Within ML-r²SCAN, tetragonal IrTaO4 (I41md) is found to have a C66 of 31.6 GPa. Within ML-r²SCAN, tetragonal HoV12 (I-4m2) is found to have a C66 of 29.8 GPa. orthorhombic Ca4Pt3O10 (Cmce) was studied in ML-r²SCAN, where its C66 equals 56.1 GPa. Within ML-r2SCAN+rVV10 and r2SCAN, tetragonal AgZn2InSe4 (I-42m) is found to have a C66 of 31.3 GPa. Within ML-r²SCAN, orthorhombic La2CaGa4 (Immm) is found to have a C66 of 43.4 GPa. AuRh4Zn2In (P4/mmm) was studied in ML-r²SCAN, where its C66 equals 40.7 GPa. Within ML-r²SCAN, triclinic Ca3VCd2Se9S4 (P-1) is found to have a C66 of 17.1 GPa. Within ML-r²SCAN, PdSn6 (P4/nbm) is found to have a C66 of 20.6 GPa. Within ML-r²SCAN, tetragonal LaCoOIr2 (I-4m2) is found to have a C66 of 77.0 GPa. Within ML-r²SCAN, BaZn2In4 (Cmmm) is found to have a C66 of 20.3 GPa. Within ML-r2SCAN+rVV10, orthorhombic YTe2Si (Cmcm) is found to have a C66 of 21.6 GPa. Within ML-r2SCAN+rVV10 and r2SCAN, tetragonal AgZn2ScTe4 (I-42m) is found to have a C66 of 19.4 GPa. tetragonal CaFeAs (I4/mmm) was studied in ML-r²SCAN, where its C66 equals 55.0 GPa. monoclinic MnAg3B4 (Pm) was studied in ML-r²SCAN, where its C66 equals 67.3 GPa. monoclinic Mn5H8N4O3 (P21) was studied in ML-r2SCAN+rVV10, where its C66 equals 25.8 GPa. Within ML-r²SCAN, tetragonal Sr2Pd3AgSb4 (P-4m2) is found to have a C66 of 23.8 GPa. Within ML-r²SCAN, tetragonal LaFe4P4 (P4/mmm) is found to have a C66 of 62.9 GPa. orthorhombic Gd2Ni2Al (Immm) was studied in ML-r²SCAN, where its C66 equals 49.6 GPa. Within ML-r²SCAN, triclinic Mo5ReSbTe7 (P1) is found to have a C66 of 25.6 GPa. Within ML-r²SCAN, monoclinic SrBa5S6 (C2/m) is found to have a C66 of 27.0 GPa. Within ML-r²SCAN, Ca3La20MgN24 (P2/m) is found to have a C66 of 55.7 GPa. CrPd4Pt4 (I4/mmm) was studied in ML-r²SCAN, where its C66 equals 44.9 GPa. tetragonal MnPd6Al (P4/mmm) was studied in ML-r²SCAN, where its C66 equals 80.0 GPa. Within ML-r²SCAN, monoclinic Ca2RuHfO6 (C2/m) is found to have a C66 of 55.3 GPa.